Surrogate-model predictions

ML-r2SCAN+rVV10 gives B1 LiH(100) grown on tetragonal AlInAs2(001) [zincblende (100)] a work of separation of 0.54 J m⁻².
ML-r2SCAN+rVV10 gives orthorhombic Cu3Ge(001) grown on face-centered cubic Au(100) a work of separation of 2.31 J m⁻².
ML-r2SCAN+rVV10 gives hexagonal K3P(10-10) grown on hexagonal CuAlO2(11-20) a work of separation of 0.78 J m⁻².
ML-r2SCAN+rVV10 gives I4/mmm Pt2Si(101) on Pnma BaCO3(100) (remark: this method failed a lab check: work of separation) a work of separation of 0.61 J m⁻².
ML-r2SCAN+rVV10 gives C15 PrPt2(110) grown on tetragonal MgF2(100) (remark: this method failed a lab check: work of separation) a work of separation of 0.99 J m⁻².
ML-r2SCAN+rVV10 predicts that P63/mmc Zn(0001) on I-42d AgGaSe2(110) (remark: this method failed a lab check: work of separation) has a work of separation of 0.59 J m⁻².
ML-r2SCAN+rVV10 predicts that cubic PtAl(111) grown on orthorhombic BaZnOS(110) (remark: this method failed a lab check: work of separation) has a work of separation of 1.84 J m⁻².
ML-r2SCAN+rVV10 gives β-CdUO4(010) grown on tetragonal AgYTe2(001) a work of separation of 0.84 J m⁻².
ML-r2SCAN+rVV10 predicts that Sb(0001) on a LaInO3(001) (orthorhombic perovskite type) substrate (remark: this method failed a lab check: a work of adhesion's change between two substrates) has a work of separation of 0.49 J m⁻².
ML-r2SCAN+rVV10 predicts that tetragonal WSi2(001) grown on cubic ZnS(110) (remark: this method failed a lab check: work of separation) has a work of separation of 1.26 J m⁻².
ML-r2SCAN+rVV10 gives orthorhombic BiTi8O7(010) grown on body-centered cubic Li(110) a work of separation of 1.73 J m⁻².
ML-r2SCAN+rVV10 predicts that cubic Xe(100) grown on tetragonal Cu2CdSiTe4(001) has a work of separation of 0.2 J m⁻².
ML-r2SCAN+rVV10 predicts that I4/mcm Mo2B(001) on Pnma SrNbO3(101) has a work of separation of 4.42 J m⁻².
ML-r2SCAN+rVV10 gives Fm-3m ZrC(100) on Fm-3m NbN(100) a work of separation of 1.63 J m⁻².
ML-r2SCAN+rVV10 predicts that hexagonal Hf(10-10) grown on monoclinic Cu6Sn5(100) has a work of separation of 3 J m⁻².
ML-r2SCAN+rVV10 predicts that cubic ScAs(100) grown on tetragonal AlGaAs2(100) [zincblende (110)] (remark: this method failed a lab check: work of separation) has a work of separation of 1.05 J m⁻².